Output of a DFT surrogate for possibly hypothetical materials (not simulated directly).

Calculations on Hf2Ru2Ag2SnAl in P-4m2 with ML-r2SCAN meta-GGA yield a T_vis of a 10 nm film of 26.6 %.
Calculations on La10Y5Sc3Ru18 in P42/mcm with ML-r2SCAN meta-GGA yield a reflectance at the dip of 44.0 %.
With ML-r2SCAN meta-GGA, we obtain for Zn3Cu4Ir in Immm, No. 71 an E_form (SOC) of -0.09 eV atom⁻¹.
Calculations on Pd3Fe10Ga8Al12Pa2 in C2/m, No. 12 with ML-r2SCAN meta-GGA yield an ε″(633 nm) of 21.6.
With ML-r2SCAN+rVV10, we obtain for Y2SiO5(−111) (X2 oxyorthosilicate structure) with a Pb(111) overlayer (remark: this method failed a lab check) a metal–substrate work of adhesion Wa (not exceeding 2σ_metal) of 0.55 J/m².
Calculations on GaIn2AlTe2O12 in P2_1/c, No. 14 with ML-GW (G0W0@r2SCAN) yield a predicted band gap with SOC of 3.83 eV.
Calculations on Sm4P3Ga16 in P4/mmm, No. 123 with ML-r2SCAN meta-GGA yield a real part of the dielectric function at 633 nm of -10.1.
With ML-r2SCAN meta-GGA, we obtain for CdAs3GeN5 in C222_1, No. 20 a ρ of 5.25 g/cm3.
Calculations on Sr2NiP2O8 in P2_1/c, No. 14 with ML-r2SCAN+U yield a predicted direct-gap volume deformation potential aV of -1.40 eV.
Calculations on Al2Mn3Sc4Se3O12 in C2, No. 5 with ML-r2SCAN with spin–orbit coupling yield a linear-in-k valence-band spin-splitting parameter of 0.0757 eV Å.
With ML-r2SCAN+rVV10 with HSE06 band edges, we obtain for Br on Se's site in CsSnSe3 in P-1 (in the growth that favours it most) (remark: further charges may be stable) a formation energy E_f of the defect with charge -1 for a Fermi level at the top of the valence band of 2.56 eV.
Calculations on CoTeO4 in P2/m, No. 10 with ML-r2SCAN+U+rVV10 yield an asymptotic Curie temperature of -36 K.
Calculations on Ra3Ca2Sn2O7 in C2/m with ML-HSE06 hybrid DFT yield a normal-incidence reflectivity from ε∞ of 0.130.
Calculations on Sn3PtSr2 in Fmmm, No. 69 with ML-r2SCAN meta-GGA yield a lowest plasmon energy of 11.7 eV.
Calculations on Zr3V4Fe3Sn2Pt in P63mc with ML-r2SCAN meta-GGA yield an rms electron group velocity at EF of 1.79 ×10⁵ m/s.
Calculations on PrEuTe4Se2 in Cmcm with ML-r2SCAN+rVV10 yield an interband contribution to ε2 at 2 eV of 3.59.